Properties predicted by machine learning for real and hypothetical materials (not simulated directly).

formula  space group  case  functional  remark  result
hexagonal TiSnO₃  P6₃22  (112̄3) facet  ML-r²SCAN+rVV10  -  IP 5.40 eV
glassy Si-B-La-O (cation ratio Si:B:La = 58:23:19)  -  -  ML-DFT (r2SCAN)  a learned potential made the glass  static relative permittivity 7.05
amorphous Si65La20Al15 oxynitride with 59% N  -  -  ML-DFT (r2SCAN)  a learned potential made the glass  static relative permittivity 12.1
Mo(110)–K-terminated KMgF₃(001) interface  -  -  ML-r²SCAN+rVV10  this method failed a lab check  work of separation 0.28 J m-2
CdBi2  I4/mmm  (301) surface  an ML model of the study of adsorption in HSE06 (starting from r²SCAN's structures)  -  adsorption energy E_ads of N at the HSE06 level 1.81 eV
Cu₂HgSiSe₄(110) [Pmn2₁]/ZnSnF₆(112̄0) [R3̄] junction  -  -  ML-r²SCAN+rVV10 with HSE06 band edges  -  E_v(Cu₂HgSiSe₄) - E_v(ZnSnF₆) 5.54 eV
triclinic Ba₂Sr₄Dy₆O₁₅  P1̄  (011) facet  ML-r²SCAN+rVV10  -  E_surf 1.17 J m-2
glassy Si-Al-La-O (cation ratio Si:Al:La = 69:25:6)  -  -  ML-DFT (r2SCAN)  a learned potential made the glass  predicted E_gap (incl. tail states) 4.42 eV